Crystal  Functional  Remark  Work per unit area to separate the interface without relaxation [J m-2]
GaV/a-HfO2 stack  ML-r2SCAN meta-GGA  a learned potential made the glass  1.0
LaSb/a-ZrO2 stack  ML-r2SCAN meta-GGA  a learned potential made the glass  2.2
Sn3Ta/a-Al2O3 stack  ML-r2SCAN meta-GGA  a learned potential made the glass  0.4
crystalline Nb3Ru/a-HfO2 stack, with 2 O/nm² at the interface  ML-r2SCAN meta-GGA  a learned potential made the glass  3.2
Nb3Al/a-Al2O3 stack  ML-r2SCAN meta-GGA  a learned potential made the glass  2.0
W3Hf/a-Al2O3 stack  ML-r2SCAN meta-GGA  a learned potential made the glass  3.1
crystalline Mo3WC4 on amorphous HfO2  ML-r2SCAN meta-GGA  a learned potential made the glass  1.4
Ag3Y/a-Al2O3 stack  ML-r2SCAN meta-GGA  a learned potential made the glass  1.9